Sr(OThSb)2 (C2/c), (111) surface, from the bulk band edges
functional: ML-r²SCAN
valence band maximum below the vacuum level: 3.43 eV

V8N(100) (P42/mnm) on a Zr3GeO8(001) (I-42m) substrate
functional: ML-r²SCAN+rVV10 with HSE06 band edges
remark: this method failed a lab check
ΦBn: 1.27 eV

Zn2TeSe (R3m), interstitial H
functional: an ML model of the study of a defect (r²SCAN+rVV10, against HSE06's band edges)
remark: further charges may be stable
defect formation energy for a midgap Fermi level, minimized over the allowed atomic chemical potentials: 2.03 eV

Sn17In11.2Mg10.4O61.3 glass
functional: ML-r²SCAN+rVV10
remark: a learned potential made the glass
mass per unit volume: 6.02 g/cm^3